{"compound": "interface between Ti5Ge3 and AlP (001)", "method": "ML-r²SCAN with HSE06 band edges", "remark": "this method failed a lab check", "electron barrier [eV]": 0.57}
{"compound": "interface between HfW2 and β-Ga2O3 (100)", "method": "ML-r²SCAN with HSE06 band edges", "remark": "this method failed a lab check", "electron barrier [eV]": 0.23}
{"compound": "interface between WB and Si (100)", "method": "ML-r²SCAN with HSE06 band edges", "remark": "this method failed a lab check", "electron barrier [eV]": 0.58}
{"compound": "interface between YGa and Ga2AsSb (110)", "method": "ML-r²SCAN with HSE06 band edges", "remark": "this method failed a lab check", "electron barrier [eV]": 0.01}